interface between CuZn(110) and disilicon dinitride oxide (010) by ML-r2SCAN+rVV10 with HSE06 band edges → barrier height Φ_Bn 4.20 eV